Surrogate-model predictions

Crystal & Theory & Remark & Work of separation [J/m²] \\
\hline
AgGaSe2(101) covered by NaRhO2(10-14) & surrogate r2SCAN+rVV10 & - & 1.11 \\
Mo3Ga(110) covered by Sc3InN(110) & surrogate r2SCAN+rVV10 & - & 3.6 \\
TaGe2(10-11) covered by WSi2(101) & surrogate r2SCAN+rVV10 & - & 2.72 \\
F-43m AlSb(110) on F-43m ZnS(110) & surrogate r2SCAN+rVV10 & - & 0.47 \\
Ge(110) covered by ThS2(100) & surrogate r2SCAN+rVV10 & - & 1.01 \\
MgO(100) covered by AlB2-type YSi2(11-20) & surrogate r2SCAN+rVV10 & this method failed a lab check: work of separation & 0.53 \\
tetragonal HfO2(001) covered by TiW(100) [bcc (100)] & surrogate r2SCAN+rVV10 & this method failed a lab check: work of separation & 2.35 \\
P21/m ZrSe3(001) on F-43m ZnS(110) & surrogate r2SCAN+rVV10 & - & 0.34 \\
HoS(100) covered by Tl(10-10) & surrogate r2SCAN+rVV10 & - & 0.9 \\
NaBr(100) covered by Sn(110) & surrogate r2SCAN+rVV10 & this method failed a lab check: work of separation & 0.26 \\
Cr2AlC(0001) covered by Pd2Ge(11-21) & surrogate r2SCAN+rVV10 & - & 4.05 \\
CaCl2(100) covered by GaSb(100) & surrogate r2SCAN+rVV10 & - & 0.3 \\
MnTiO3(01-12) covered by Ba5Ta4O15(0001) & surrogate r2SCAN+rVV10 & - & 0.82 \\
C2/m TiO(001) on P42/mnm RuO2(100) & surrogate r2SCAN+rVV10 & - & 5.01 \\
I4/mmm Gd2BiO2(101) on Fddd TiSi2(111) & surrogate r2SCAN+rVV10 & - & 1.2 \\
ScNi2(110) covered by Y2BiO2(101) & surrogate r2SCAN+rVV10 & - & 2.35 \\
Bi2O3(10-1) covered by Ge4As2Te7(0001) & surrogate r2SCAN+rVV10 & - & 0.22 \\
Re(10-10) covered by Pb(111) & surrogate r2SCAN+rVV10 & - & 2.53 \\
YAlO3(100)–Ca(111) interface & surrogate r2SCAN+rVV10 & this method failed a lab check: a work of adhesion's change between two substrates & 1.17 \\
Pt5Se4(001) covered by HfN(100) & surrogate r2SCAN+rVV10 & - & 2.2 \\
TaN(10-10) (P-6m2) covered by NiAl(110) & surrogate r2SCAN+rVV10 & - & 1.98 \\
Fm-3m Yb(111) on I4/mmm Bi2O2Se(112) & surrogate r2SCAN+rVV10 & this method failed a lab check: work of separation & 1.92 \\
CoGe(100) covered by CoAl(110) & surrogate r2SCAN+rVV10 & - & 3.01 \\
LaLuO3(001) covered by Ag2O(110) & surrogate r2SCAN+rVV10 & - & 1.49 \\